{"formula": "PbTe (100) with a Rh2P (100) overlayer", "xc": "ML-r2SCAN+rVV10", "remark": "this method failed a lab check", "work of separation W_sep [J m-2]": 2.42}
{"formula": "Ca2SnO4 (010) with a Cu2GeS3 (010) overlayer", "xc": "ML-r2SCAN+rVV10", "remark": "this method failed a lab check", "work of separation W_sep [J m-2]": 1.38}
{"formula": "Bi2O2Te (101) with a WP2 (010) overlayer, coincidence cell 3", "xc": "ML-r2SCAN+rVV10", "remark": "this method failed a lab check", "work of separation W_sep [J m-2]": 0.55}
{"formula": "AlInP2 (100) [zincblende (110)] with a GaAs (110) overlayer, coincidence cell 3", "xc": "ML-r2SCAN+rVV10", "remark": "this method failed a lab check", "work of separation W_sep [J m-2]": 1.93}
{"formula": "CdF2 (111) with a BAs (110) overlayer", "xc": "ML-r2SCAN+rVV10", "remark": "this method failed a lab check", "work of separation W_sep [J m-2]": 1.14}
{"formula": "Ni (100) with a FeS2 (100) overlayer, coincidence cell 2", "xc": "ML-r2SCAN+rVV10", "remark": "this method failed a lab check", "work of separation W_sep [J m-2]": 3.00}
{"formula": "CsGeI3 (11-20) with a Ni (110) overlayer", "xc": "ML-r2SCAN+rVV10", "remark": "this method failed a lab check", "work of separation W_sep [J m-2]": 1.40}
{"formula": "BaTe (100) with a HoS (100) overlayer", "xc": "ML-r2SCAN+rVV10", "remark": "this method failed a lab check", "work of separation W_sep [J m-2]": 0.58}
{"formula": "Nb3Pt (110) with a PtSi (101) overlayer", "xc": "ML-r2SCAN+rVV10", "remark": "this method failed a lab check", "work of separation W_sep [J m-2]": 4.44}
{"formula": "R-3c Al2O3(0001) on Pm-3m TiRu(111), fit 3", "xc": "ML-r2SCAN+rVV10", "remark": "this method failed a lab check", "work of separation W_sep [J m-2]": 2.48}
{"formula": "P-3m1 PtSe2(0001) on Fm-3m CoSi2(111)", "xc": "ML-r2SCAN+rVV10", "remark": "this method failed a lab check", "work of separation W_sep [J m-2]": 0.78}
{"formula": "Fm-3m NaBr(110) on C2/m MgMoO4(110)", "xc": "ML-r2SCAN+rVV10", "remark": "this method failed a lab check", "work of separation W_sep [J m-2]": 0.37}
{"formula": "Cmcm Pd3S(111) on C2/m NbSb2(001), fit 2", "xc": "ML-r2SCAN+rVV10", "remark": "this method failed a lab check", "work of separation W_sep [J m-2]": 3.11}
{"formula": "Pbcn Mo2C(010) on Cmcm TlI(010), fit 3", "xc": "ML-r2SCAN+rVV10", "remark": "this method failed a lab check", "work of separation W_sep [J m-2]": 1.19}
{"formula": "Fm-3m ScS(100) on R-3m KSmS2(0001), fit 2", "xc": "ML-r2SCAN+rVV10", "remark": "this method failed a lab check", "work of separation W_sep [J m-2]": 0.19}
{"formula": "SrIn2P2 (0001) with a TiSi (001) overlayer", "xc": "ML-r2SCAN+rVV10", "remark": "this method failed a lab check", "work of separation W_sep [J m-2]": 1.89}
{"formula": "SrZn2P2 (10-11) with a ZnSe (110) overlayer", "xc": "ML-r2SCAN+rVV10", "remark": "this method failed a lab check", "work of separation W_sep [J m-2]": 0.46}
{"formula": "Pnma Ca3SiO(100) on Pm-3m LaCd(100), fit 2", "xc": "ML-r2SCAN+rVV10", "remark": "this method failed a lab check", "work of separation W_sep [J m-2]": 1.39}
{"formula": "AlN (11-20) with a Hf3Al3C5 (0001) overlayer", "xc": "ML-r2SCAN+rVV10", "remark": "this method failed a lab check", "work of separation W_sep [J m-2]": 2.31}
{"formula": "cubic La2O3 (110) with a WN (10-10) overlayer", "xc": "ML-r2SCAN+rVV10", "remark": "this method failed a lab check", "work of separation W_sep [J m-2]": 1.33}
{"formula": "δ-NbN (100) with a Pt2Te3 (0001) overlayer", "xc": "ML-r2SCAN+rVV10", "remark": "this method failed a lab check", "work of separation W_sep [J m-2]": 0.97}
{"formula": "KNbO3 (010) with a Ta (110) overlayer", "xc": "ML-r2SCAN+rVV10", "remark": "this method failed a lab check", "work of separation W_sep [J m-2]": 2.19}
{"formula": "InP (110) with a MnPt (001) overlayer, coincidence cell 2", "xc": "ML-r2SCAN+rVV10", "remark": "this method failed a lab check", "work of separation W_sep [J m-2]": 2.22}
{"formula": "Pm-3m CsPbCl3(100) on Pnma MoO3(100)", "xc": "ML-r2SCAN+rVV10", "remark": "this method failed a lab check", "work of separation W_sep [J m-2]": 0.22}